Surrogate-model predictions for real and hypothetical materials

We ran ML-hybrid DFT (HSE06) on AgC3N2H6S [P-1] and found that its predicted energy gap is 4.45 eV. We ran ML-hybrid DFT (HSE06) on orthorhombic K$_{3}$TaO$_{4}$ [Pnma, #62] and found that its predicted energy gap is 5.37 eV. We ran ML-G0W0 with spin-orbit coupling on tetragonal Rb$_{3}$AcAg$_{3}$SbMo$_{3}$S$_{15}$ [I$\bar{4}$, #82] and found that its predicted energy gap is 2.27 eV. When tetragonal HCa$_{2}$Ta$_{3}$O$_{10}$ [P4/mmm, #123] is calculated with ML-hybrid DFT (HSE06), the predicted energy gap is 3.61 eV. When triclinic Ga$_{7}$B$_{8}$BiSb$_{16}$ [P1, #1] is calculated with ML-HSEsol, the predicted energy gap is 0.28 eV. When CaHfSe3 [Pnma] is calculated with ML-G0W0 with spin-orbit coupling, the predicted energy gap is 1.62 eV. When SrAgCuSiTe4 [I-4] is calculated with ML-hybrid DFT (HSE06), the predicted energy gap is 0.93 eV. When CsRbZnAl4Ge4S12 [I-4] is calculated with ML-hybrid DFT (HSE06), the predicted energy gap is 3.22 eV. When triclinic C$_{16}$H$_{13}$BrO$_{4}$ [P$\bar{1}$, #2] is calculated with ML-hybrid DFT (HSE06), the predicted energy gap is 3.56 eV. We ran ML-hybrid DFT (HSE06) on RbBaNbO4 [P-1] and found that its predicted energy gap is 5.79 eV. When monoclinic Ca$_{3}$SrTi$_{8}$F$_{40}$ [Cm, #8] is calculated with ML-PBE0, the predicted energy gap is 7.35 eV. We ran ML-hybrid DFT (HSE06) on orthorhombic Y$_{3}$BSe$_{6}$ [Cmc2$_{1}$, #36] and found that its predicted energy gap is 2.25 eV. When monoclinic SrCa$_{3}$Co$_{8}$O$_{16}$ [Pm, #6] is calculated with ML-HSEsol, the predicted energy gap is 2.77 eV. We ran ML-hybrid DFT (HSE06) on NaBaGdWO6 [Pc, No. 7] and found that its predicted energy gap is 4.42 eV. We ran ML-hybrid DFT (HSE06) on Sr3Zn3B2N6 [P3] and found that its predicted energy gap is 2.28 eV. We ran ML-hybrid DFT (HSE06) on tetragonal GeAl$_{2}$Te$_{4}$ [P4$_{2}$/mnm, #136] and found that its predicted energy gap is 1.44 eV. When rhombohedral ZnSi$_{4}$C$_{4}$ [R$\bar{3}$m, #166] is calculated with ML-HSEsol, the predicted energy gap is 0.61 eV. When monoclinic TiP$_{3}$N$_{6}$ [C2, #5] is calculated with ML-hybrid DFT (HSE06), the predicted energy gap is 2.10 eV. We ran ML-hybrid DFT (HSE06) on orthorhombic FrCrC$_{2}$ [Pbca, #61] and found that its predicted energy gap is 0.81 eV. When AlGa3Sn2Bi2 [R3m] is calculated with ML-hybrid DFT (HSE06), the predicted energy gap is 0.00 eV. When monoclinic PbTe$_{2}$O$_{8}$ [P2/c, #13] is calculated with ML-hybrid DFT (HSE06), the predicted energy gap is 2.07 eV. We ran ML-hybrid DFT (HSE06) on tetragonal Li$_{2}$YbPuF$_{8}$ [I$\bar{4}$, #82] and found that its predicted energy gap is 1.77 eV. When Mg2Si2Sb3P [C2] is calculated with ML-GW (G₀W₀@r2SCAN), the predicted energy gap is 1.65 eV. We ran ML-hybrid DFT (HSE06) on FrCuH3 [P63/mmc] and found that its predicted energy gap is 1.69 eV. We ran ML-hybrid DFT (HSE06) on orthorhombic SrTi$_{2}$O$_{5}$ [Cmmm, #65] and found that its predicted energy gap is 3.29 eV. When CdSiO3 [P-62m] is calculated with ML-hybrid DFT (HSE06), the predicted energy gap is 4.00 eV. When BaSe3 [P-421m] is calculated with ML-hybrid DFT (HSE06), the predicted energy gap is 1.91 eV. When monoclinic BeCdZn$_{2}$P$_{8}$ [C2, #5] is calculated with ML-hybrid DFT (HSE06), the predicted energy gap is 1.92 eV. We ran ML-hybrid DFT (HSE06) on tetragonal SrLa$_{4}$OP$_{4}$ [I4, #79] and found that its predicted energy gap is 0.73 eV. When triclinic Li$_{2}$PbTcCl$_{8}$ [P$\bar{1}$, #2] is calculated with ML-hybrid DFT (HSE06), the predicted energy gap is 2.68 eV. We ran ML-G0W0 with spin-orbit coupling on monoclinic BaY$_{2}$Hf$_{4}$Se$_{12}$ [C2/m, #12] and found that its predicted energy gap is 2.22 eV. When orthorhombic Be$_{12}$Sb$_{4}$O$_{21}$ [Imm2, #44] is calculated with ML-hybrid DFT (HSE06), the predicted energy gap is 4.37 eV.